Estimates for ideal, clean interfaces

At the estimated r²SCAN+rVV10 level, a Fm-3m actinium(100)/I-42m Cu₂CdGeTe₄(001) junction (remark: this method failed a lab check: work of separation) shows a W_sep of 2 J m-2.

According to estimated r²SCAN+rVV10, P4/mbm Nb3B2(100) on Cmcm CaTi2O4(001) has a W_sep of 2.03 J m-2.

According to estimated r²SCAN+rVV10, a Cmcm tantalum(V) nitride (001)/Cmc2₁ Y₃GaO₆(110) junction has a W_sep of 1.67 J m-2.

At the estimated r²SCAN+rVV10 level, a Fm-3m copper(110)/Cmcm Ca₃VN₃(010) junction (remark: this method failed a lab check: work of separation) shows a W_sep of 1.47 J m-2.

At the estimated r²SCAN+rVV10 level, a P6₂22 niobium disilicide (10-10)/P6₃/mmc lanthanum(0001) junction shows a W_sep of 3.01 J m-2.

According to estimated r²SCAN+rVV10, the Ta-terminated Ta₂AlC(0001)–antimony(0001) interface (remark: this method has passed no lab check, and failed one on pairs that react) has a W_sep of 1.98 J m-2.

At the estimated r²SCAN+rVV10 level, R3m NiS(02-21) on P213 PdGa(110) shows a W_sep of 1.79 J m-2.

According to estimated r²SCAN+rVV10, a P-3m1 Co₂AlSi₂(0001)/P4₂/nmc Nb₄O₅(201) junction has a W_sep of 1.8 J m-2.